Output of a DFT surrogate for materials that may not exist (not simulated directly):

formula & symmetry & system & method & remark & result \\
\hline
orthorhombic Sb5Pb3 & Pmmn, #59 & - & ML-r2SCAN & - & formation energy per atom 0.0 eV per atom \\
rhombohedral Mg2Ta2Ir3Rh(10-10) slab & R32, #155 & - & ML-RPBE & - & DFT (RPBE) adsorption energy for N* -0.9 eV \\
amorphous BiSiAsTe (atomic ratio Bi:Si:As:Te = 20:11:34:35) & - & - & ML-HSE06 & a learned potential made the glass & estimated band gap excluding tail states 1.5 eV \\
rhombohedral BiZr3F15 & R-3c, #167 & T = 300 K & ML-r2SCAN & - & monoisotopic lattice thermal conductivity 1.6 W/(m·K) \\